Estimated by a model fitted to DFT

compound & space group & system & functional & remark & result \\
\hline
monoclinic HfO2 & P21/c & N interstitial adjacent to P on the O sublattice & surrogate HSE06 & shallow levels aren't counted & ε(-2/-4) referenced to the valence band edge 4.06 eV \\
β-Ga2O3 & - & O vacancy paired with a C atom at an interstitial site & ML-predicted HSE06 & shallow levels aren't counted & transition level for +1/0 relative to the VBM 3.2 eV \\
diamond cubic Si & Fd-3m & Au_Si-N_i complex & surrogate HSE06 & shallow levels aren't counted & (+1/0) level measured from the valence band maximum 0.13 eV \\
α-Al2O3 & - & nearest-neighbour pair of Lu on the Al sublattice and Hf at a site normally held by Al & ML-HSE06 & shallow levels aren't counted & +1/0 level, VBM-referenced 6.38 eV \\
4H-SiC & P63mc & vanadium (V, which isn't a vacancy) on Si's site next to interstitial Cu & ML-HSE06 & shallow levels aren't counted & ε(−1/0) − E_v 3.01 eV \\